ML-r2SCAN predicts that Ti₆₀Y₂₉Cu₁₁ amorphous alloy (remark: a learned potential made the glass) has a formation energy per atom of 0.2 eV/atom.
ML-r2SCAN+U predicts that Li5AlO4 (space group P2/m) has an average electron effective mass of 0.6 m_e.